# A fitted model's guesses (not calculations)

| Formula | Space group | System | Theory | Percentage of κ_lat carried by phonon coherences |
|---|---|---|---|---|
| CaLa2MnO6 | P2_1/c | T = 300 K | ML-r2SCAN+U | 11.3 |
| AuLi2O6V | I-42m | T = 300 K | ML-r2SCAN+U | 12.6 |
| MgSrGeO4 | P212121 | at 300 K | ML-DFT (r2SCAN) | 21.4 |
| La3SbN2 | Pmmn | at 300 K | ML-DFT (r2SCAN) | 5.2 |
| AcBr4 | Fdd2 | at 300 K | ML-DFT (r2SCAN) | 20.6 |
| Ag3Cu3P2S8 | P1 | T = 300 K | ML-r2SCAN+rVV10 | 29.2 |
| C3CsFeN3 | Fm-3m | T = 300 K | ML-DFT (r2SCAN) | 18.1 |
| BaFBr | P4/nmm | at 300 K | ML-DFT (r2SCAN) | 3.5 |